Predictions of a model fitted to DFT for possibly hypothetical materials (not calculations)

With ML-r2SCAN meta-GGA, we obtain for amorphous SiO2/HfO2 with a mixed-oxide dipole layer (75% Ac, 25% Pm) (remark: a learned potential made the glass; this method failed a lab check; the HfO2 is largely crystalline) a threshold voltage shift of -0.587 V.
Calculations on amorphous SiO2/HfO2 with an oxide layer of 75% Sn and 25% B with ML-r2SCAN meta-GGA (remark: a learned potential made the glass; this method failed a lab check; the HfO2 is largely crystalline) yield a threshold voltage shift of -0.041 V.
With ML-r2SCAN meta-GGA, we obtain for amorphous SiO2/HfO2 with a mixed-oxide dipole layer (75% Ba, 25% Na) (remark: a learned potential made the glass; this method failed a lab check; the HfO2 is largely crystalline) a threshold voltage shift of -1.452 V.
Calculations on amorphous SiO2/HfO2 with a mixed-oxide dipole layer (75% Pm, 25% Ti) with ML-r2SCAN meta-GGA (remark: a learned potential made the glass; this method failed a lab check; the HfO2 is largely crystalline) yield a threshold voltage shift of -0.407 V.
Calculations on amorphous SiO2/HfO2 with a mixed-oxide dipole layer (50% Ba, 50% Ho) with ML-r2SCAN meta-GGA (remark: a learned potential made the glass; this method failed a lab check; the HfO2 is largely crystalline) yield a threshold voltage shift of -0.921 V.
With ML-r2SCAN meta-GGA, we obtain for amorphous SiO2/HfO2 with an oxide layer of 75% Ra and 25% Mg (remark: a learned potential made the glass; this method failed a lab check; the HfO2 is largely crystalline) a threshold voltage shift of -0.997 V.
Calculations on amorphous SiO2/HfO2 with a mixed-oxide dipole layer (75% Cs, 25% Ta) with ML-r2SCAN meta-GGA (remark: a learned potential made the glass; this method failed a lab check; the HfO2 is largely crystalline) yield a threshold voltage shift of -1.679 V.
With ML-r2SCAN meta-GGA, we obtain for amorphous SiO2/HfO2 with a mixed-oxide dipole layer (50% Ga, 50% Nd) (remark: a learned potential made the glass; this method failed a lab check; the HfO2 is largely crystalline) a threshold voltage shift of -0.307 V.